## beta-indium(III) iodate
ML-r2SCAN+rVV10 results
estimated band-gap deformation potential dE_g/d ln V: 0.35 eV

## hexagonal Al$_2$(HAsO$_3$)$_3$ (space group P6$_3$/m, no. 176)
ML-r²SCAN results
estimated band-gap deformation potential dE_g/d ln V: -0.07 eV

## hexagonal NaMgV$_3$O$_9$ (space group P$\bar{6}$c2, no. 188)
ML-r²SCAN results
estimated band-gap deformation potential dE_g/d ln V: -0.23 eV

## LaScSb3PO13 (space group C2/m)
ML-r²SCAN results
estimated band-gap deformation potential dE_g/d ln V: -6.76 eV

## monoclinic Tl$_2$(OH)$_3$Cl (space group C2/m, no. 12)
ML-r²SCAN results
estimated band-gap deformation potential dE_g/d ln V: 1.23 eV

## CaAu(SeO3)2 (space group C2/c)
ML-r²SCAN results
estimated band-gap deformation potential dE_g/d ln V: -0.06 eV

## tetragonal TaCr$_2$Ga$_2$TeSe$_6$O$_6$ (space group P4$_2$nm, no. 102)
ML-r2SCAN+U results
estimated band-gap deformation potential dE_g/d ln V: 0.20 eV

## triclinic Cd$_3$GeSi$_2$O$_9$ (space group P$\bar{1}$, no. 2)
ML-r²SCAN results
estimated band-gap deformation potential dE_g/d ln V: -3.23 eV

## trigonal RbNaCrO$_4$ (space group P31c, no. 159)
ML-r²SCAN results
estimated band-gap deformation potential dE_g/d ln V: -0.02 eV

## triclinic B$_8$H$_8$N$_4$S (space group P$\bar{1}$, no. 2)
ML-r2SCAN+rVV10 results
estimated band-gap deformation potential dE_g/d ln V: 1.69 eV

## triclinic Ca$_2$CuTiO$_6$ (space group P$\bar{1}$, no. 2)
ML-r2SCAN+U results
estimated band-gap deformation potential dE_g/d ln V: -0.03 eV

## FePtSbS6 (space group P-31c)
ML-r2SCAN+U results
estimated band-gap deformation potential dE_g/d ln V: 2.53 eV

## triclinic BaFeB$_2$O$_5$ (space group P1, no. 1)
ML-r2SCAN+U results
estimated band-gap deformation potential dE_g/d ln V: 0.08 eV

## triclinic C$_{18}$H$_{34}$N$_4$O$_6$ (space group P$\bar{1}$, no. 2)
ML-r2SCAN+rVV10 results
estimated band-gap deformation potential dE_g/d ln V: 0.50 eV

## monoclinic InSbS (space group Cm, no. 8)
ML-r2SCAN+rVV10 results
estimated band-gap deformation potential dE_g/d ln V: -0.04 eV

## triclinic ZnGa$_2$Te$_2$S$_2$ (space group P1, no. 1)
ML-r2SCAN+rVV10 results
estimated band-gap deformation potential dE_g/d ln V: -2.01 eV